Estimated by a model fitted to DFT

monoclinic HfO2 [P21/c], B on Hf's site next to a vacancy of Hf by ML-estimated hybrid DFT (HSE06) -> E<sub>bind</sub> (energy cost of separating the pair) for E<sub>F</sub> at the CBM -0.28 eV
zinc-blende gallium antimonide [F-43m, No. 216], V<sub>Ga</sub>-Ge<sub>Ga</sub> associate by ML-hybrid DFT (HSE06) -> E<sub>bind</sub> (energy cost of separating the pair) for neutral defects 1.09 eV
4H-SiC [P63mc], B on C's site next to Te on Si's site by ML-estimated hybrid DFT (HSE06) -> E<sub>bind</sub> (energy cost of separating the pair) for B<sub>C</sub><sup>-</sup> + Te<sub>Si</sub><sup>0</sup> → (B<sub>C</sub>-Te<sub>Si</sub>)<sup>-</sup> 0.81 eV
molybdenite (molybdenum disulfide) [P6<sub>3</sub>/mmc, No. 194], O<sub>S</sub>-As<sub>Mo</sub> associate by ML-estimated hybrid DFT (HSE06) -> E<sub>bind</sub> (energy cost of separating the pair) for As<sub>Mo</sub><sup>0</sup> + O<sub>S</sub><sup>0</sup> → (As<sub>Mo</sub>-O<sub>S</sub>)<sup>0</sup> 0.16 eV